Surrogate-model predictions

{"formula": "tetragonal dimolybdenum nitride (001)/hexagonal samarium(0001)", "xc": "estimated r²SCAN+rVV10", "ideal work of separation (W_sep) [J m⁻²]": 3.3}
{"formula": "body-centered cubic niobium(100)/tetragonal Nb₅Te₄(110)", "xc": "estimated r²SCAN+rVV10", "ideal work of separation (W_sep) [J m⁻²]": 2.1}
{"formula": "monoclinic Ni₃Sn₄(100)/trigonal Ti₃O(101̄1)", "xc": "estimated r²SCAN+rVV10", "ideal work of separation (W_sep) [J m⁻²]": 3.8}
{"formula": "monoclinic CuAl(112̄)/tetragonal Mn₂Au(103)", "xc": "estimated r²SCAN+rVV10", "ideal work of separation (W_sep) [J m⁻²]": 2.5}
{"formula": "Cmcm YGe3(010) on P21/c MoO2(010)", "xc": "estimated r²SCAN+rVV10", "ideal work of separation (W_sep) [J m⁻²]": 2.4}
{"formula": "cubic iridium(110)/hexagonal sodium phosphide (0001)", "xc": "estimated r²SCAN+rVV10", "remark": "this method failed a lab check: work of separation", "ideal work of separation (W_sep) [J m⁻²]": 1.9}
{"formula": "monoclinic lead sesquioxide (100)/monoclinic lanthanum tantalate (100)", "xc": "estimated r²SCAN+rVV10", "ideal work of separation (W_sep) [J m⁻²]": 1.5}
{"formula": "Im-3m Cr(100) on P213 ZrOS(100)", "xc": "estimated r²SCAN+rVV10", "remark": "this method failed a lab check: work of separation", "ideal work of separation (W_sep) [J m⁻²]": 2.1}